ML estimates

Task: estimate the ML-r2SCAN+rVV10 result for Ga$_{4}$In$_{4}$Mg$_{5}$Te$_{17}$ in #82.
Answer: E$_{f}$ -0.62 eV atom⁻¹

Q: What does ML-DFT-r2SCAN give for the (11-20) In$_{4}$Pd$_{2}$Mg surface in #166?
A: The electron work function is 4.16 eV.

Task: estimate the ML-DFT-HSE06 result for amorphous As56Se44 (remark: a learned potential made the glass).
Answer: estimated band gap excluding tail states 2.02 eV

Task: estimate the ML-r2SCAN+rVV10 with HSE06 band edges result for interstitial Ga in CsGa2Ni2Te8 in P1 (remark: further charges may be stable).
Answer: trap level E$_{t}$ − E$_{v}$ (0/1−) 0.87 eV

Task: estimate the ML-r2SCAN+rVV10 result for ordered Cs$_{1.5}$Li$_{1.5}$Si$_{2}$AuSe$_{3}$ in #12.
Answer: m$_{h}$ 1.04 mₑ

Q: What does ML-DFT-r2SCAN give for V$_{2}$RhCaO$_{8}$ in #164?
A: The plasma frequency is 0.90 eV.

Q: What does ML-DFT-HSE06 give for KRh5S8 in P-1?
A: The estimated band gap is 1.29 eV.

Q: What does ML-DFT-r2SCAN give for PrLaPSb in #166?
A: The plasma frequency is 1.37 eV.

Task: estimate the ML-r2SCAN with HSE06 band edges result for Sc3RuC4 on Si(111) (remark: this method failed a lab check).
Answer: n-SBH 0.35 eV

Task: estimate the ML-r2SCAN+rVV10 result for HfNaKCl$_{6}$ in #163.
Answer: estimated band gap 4.91 eV

Task: estimate the ML-DFT-r2SCAN result for GdSrF$_{5}$ in #9.
Answer: conduction-band effective mass 41 mₑ

Task: estimate the ML-DFT-r2SCAN result for NaSnB6 in Cmce.
Answer: lattice contribution to the thermal conductivity at 300 K (directional average, single isotope per element, r2SCAN + BTE) 16.0 W/m·K

Task: estimate the ML-DFT-r2SCAN result for a dilute Ni solute in V in Im-3m.
Answer: solution energy referenced to the solute's elemental chemical potential -0.49 eV

Task: estimate the ML-DFT-r2SCAN result for a largely disordered Al$_{3}$Be/HfO$_{2}$ gate stack (remark: a learned potential made the glass; this method failed a lab check).
Answer: effective work function 3.54 eV

Task: estimate the ML-r2SCANh result for TiSc$_{2}$O$_{5}$ in #63.
Answer: E$_{f}$ -3.70 eV atom⁻¹

Q: What does ML-DFT-r2SCAN give for a dilute Pt solute in Al?
A: The solution energy referenced to the solute's elemental chemical potential is -2.11 eV.